{"compound": "ordered Sc0.5In0.5N", "space_group": "I4_1/amd, No. 141", "method": "ML-HSE06", "reflectance in the transparent region below the gap": 0.222}
{"compound": "Na2Bi5AuO11", "space_group": "P4/mbm, No. 127", "method": "ML-HSE06", "reflectance in the transparent region below the gap": 0.148}
{"compound": "MgSiO3", "space_group": "P2_1/c, No. 14", "method": "ML-HSE06", "reflectance in the transparent region below the gap": 0.0572}
{"compound": "Sr2CaGe6O12", "space_group": "Cm, No. 8", "method": "ML-r2SCAN", "reflectance in the transparent region below the gap": 0.094}
{"compound": "CaMg3GeN4", "space_group": "I4_1/a, No. 88", "method": "ML-r2SCAN", "reflectance in the transparent region below the gap": 0.143}
{"compound": "Sb2As4Pd3Br6O9", "space_group": "Pnma", "method": "ML-r2SCAN and r2SCAN+rVV10", "reflectance in the transparent region below the gap": 0.134}
{"compound": "InGa2N3", "space_group": "Cmc2_1, No. 36", "method": "ML-HSE06", "reflectance in the transparent region below the gap": 0.166}
{"compound": "Mg3ZnMnO6", "space_group": "R-3c, No. 167", "method": "ML-r2SCAN+U and HSE06", "reflectance in the transparent region below the gap": 0.114}
{"compound": "Ba35BeO36", "space_group": "P3m1, No. 156", "method": "ML-HSE06", "reflectance in the transparent region below the gap": 0.099}
{"compound": "ScCo7Hg4As8O32", "space_group": "P-1, No. 2", "method": "ML-HSE06", "reflectance in the transparent region below the gap": 0.098}
{"compound": "Na2SiO3", "space_group": "Cmc2_1, No. 36", "method": "ML-r2SCAN", "reflectance in the transparent region below the gap": 0.0451}
{"compound": "Ca3(BO3)P", "space_group": "R3", "method": "ML-HSE06", "reflectance in the transparent region below the gap": 0.117}
{"compound": "AsP2S3O9", "space_group": "P-3m1, No. 164", "method": "ML-r2SCAN and r2SCAN+rVV10", "reflectance in the transparent region below the gap": 0.087}
{"compound": "ordered BeTe0.5S0.5", "space_group": "I-42d, No. 122", "method": "ML-r2SCAN and r2SCAN+rVV10", "reflectance in the transparent region below the gap": 0.181}
{"compound": "Zn4SeO3", "space_group": "P-43m", "method": "ML-r2SCAN", "reflectance in the transparent region below the gap": 0.154}
{"compound": "AlVTe2P6O24", "space_group": "P1, No. 1", "method": "ML-HSE06", "reflectance in the transparent region below the gap": 0.073}
{"compound": "Zr2TiO6", "space_group": "P-1, No. 2", "method": "ML-HSE06", "reflectance in the transparent region below the gap": 0.136}
{"compound": "Ag2CuAsS4", "space_group": "Pc, No. 7", "method": "ML-r2SCAN", "reflectance in the transparent region below the gap": 0.257}
{"compound": "Se2HgS3", "space_group": "Fdd2", "method": "ML-r2SCAN", "reflectance in the transparent region below the gap": 0.205}
{"compound": "ordered ZnTe0.5S0.5", "space_group": "P3m1, No. 156", "method": "ML-r2SCAN and r2SCAN+rVV10", "reflectance in the transparent region below the gap": 0.194}
{"compound": "TiVO4", "space_group": "I4_1md, No. 109", "method": "ML-PBEsol+U", "reflectance in the transparent region below the gap": 0.246}
{"compound": "Ba4ZrAl2O9", "space_group": "Cmce, No. 64", "method": "ML-HSE06", "reflectance in the transparent region below the gap": 0.093}
{"compound": "BaSr9Zn2Sb6O27", "space_group": "P1, No. 1", "method": "ML-HSE06", "reflectance in the transparent region below the gap": 0.098}
{"compound": "SrSnSe2", "space_group": "R-3m", "method": "ML-r2SCAN and r2SCAN+rVV10", "reflectance in the transparent region below the gap": 0.241}
{"compound": "Sr4Li4NpPa3O16", "space_group": "Pmm2, No. 25", "method": "ML-r2SCAN", "reflectance in the transparent region below the gap": 0.111}
{"compound": "Sr2TiO4", "space_group": "I4/mmm, No. 139", "method": "ML-HSE06", "reflectance in the transparent region below the gap": 0.120}
{"compound": "RbTa(PO4)2", "space_group": "C2/m, No. 12", "method": "ML-HSE06", "reflectance in the transparent region below the gap": 0.0563}
{"compound": "RuPF5", "space_group": "P2_12_12_1, No. 19", "method": "ML-r2SCAN+U and HSE06", "reflectance in the transparent region below the gap": 0.0507}
{"compound": "SrSnTe2", "space_group": "Cm, No. 8", "method": "ML-HSE06", "reflectance in the transparent region below the gap": 0.317}
{"compound": "Ti10O11", "space_group": "P-1, No. 2", "method": "ML-HSE06", "reflectance in the transparent region below the gap": 0.305}
{"compound": "SrY2PbF10", "space_group": "P4/mmm, No. 123", "method": "ML-HSE06", "reflectance in the transparent region below the gap": 0.0496}
{"compound": "Ba3Co2O6", "space_group": "I4/mmm, No. 139", "method": "ML-r2SCAN", "reflectance in the transparent region below the gap": 0.164}